formula  space group  theory  α at 589 nm (direct transitions only) [per μm]
sodium bismuth sulfide (NaBiS<sub>2</sub>)  R-3m, no. 166  ML-r2SCAN+rVV10 shifted to the HSE06 gap  0.0
K<sub>2</sub>NbBi<sub>2</sub>H<sub>6</sub>PdO<sub>11</sub>  P-3, no. 147  ML-r2SCAN+rVV10 shifted to the HSE06 gap  0.1
Rb<sub>2</sub>MoAtBr<sub>5</sub>  I4mm, no. 107  ML-r2SCAN+U+rVV10 shifted to the HSE06 gap  6.2
Tl<sub>2</sub>Cd<sub>3</sub>Sn<sub>5</sub>I<sub>12</sub>Br<sub>6</sub>  P-1, no. 2  ML-r2SCAN+rVV10 shifted to the HSE06 gap  0.0
K<sub>7</sub>Tl<sub>6</sub>CoPb<sub>2</sub>O<sub>18</sub>  P2<sub>1</sub>, no. 4  ML-r2SCAN shifted to the HSE06 gap  0.5
silver ditungstate (Ag<sub>2</sub>W<sub>2</sub>O<sub>7</sub>)  P2<sub>1</sub>/m, no. 11  ML-r2SCAN shifted to the HSE06 gap  0.0
C<sub>10</sub>H<sub>5</sub>IO<sub>3</sub>  P-1, no. 2  ML-r2SCAN+rVV10 shifted to the HSE06 gap  0.0
Bi2Sc2ZrO4Se2  Cc  ML-r2SCAN shifted to the HSE06 gap  13.9
BaFeIO6  P312  ML-r2SCAN shifted to the HSE06 gap  0.0
RbSnVBr<sub>6</sub>  P312, no. 149  ML-r2SCAN+U+rVV10 shifted to the HSE06 gap  3.7
Gd<sub>3</sub>Th<sub>3</sub>Cu<sub>4</sub>Rh<sub>2</sub>O<sub>9</sub>  P-1, no. 2  ML-r2SCAN shifted to the HSE06 gap  15.3
TlSbSe2  R-3m  ML-r2SCAN+rVV10 shifted to the HSE06 gap  52.4
RbKGa<sub>2</sub>O<sub>4</sub>  Pbca, no. 61  ML-r2SCAN+rVV10 shifted to the HSE06 gap  0.0
Ga<sub>4</sub>Te<sub>3</sub>Se<sub>3</sub>  P-3m1, no. 164  ML-r2SCAN+rVV10 shifted to the HSE06 gap  2.5
Al<sub>2</sub>S<sub>2</sub>BrCl  Cm, no. 8  ML-r2SCAN+rVV10 shifted to the HSE06 gap  0.0
Sc<sub>4</sub>Cu<sub>6</sub>MnS<sub>10</sub>  P-1, no. 2  ML-r2SCAN shifted to the HSE06 gap  0.1
Fr<sub>8</sub>ZrCr<sub>6</sub>O<sub>24</sub>  C2/m, no. 12  ML-r2SCAN shifted to the HSE06 gap  0.0
Fe<sub>5</sub>CrO<sub>12</sub>  P-1, no. 2  ML-r2SCAN+U+rVV10 shifted to the HSE06 gap  0.5
Pd5Mn2O2(PO4)4  C2  ML-r2SCAN+U shifted to the HSE06 gap  4.6
NaNd5Se8  I-4  ML-r2SCAN+rVV10 shifted to the HSE06 gap  0.0
Cs2KBiCl6  P21/c  ML-r2SCAN shifted to the HSE06 gap + SOC  0.0
MgFe<sub>2</sub>O<sub>3</sub>  Cmcm, no. 63  ML-r2SCAN+U shifted to the HSE06 gap  0.0
Sr3CuMnO6  C2/c  ML-r2SCAN+U shifted to the HSE06 gap  0.0
Rb<sub>2</sub>LaGdSe<sub>4</sub>  P-3m1, no. 164  ML-r2SCAN+rVV10 shifted to the HSE06 gap  0.0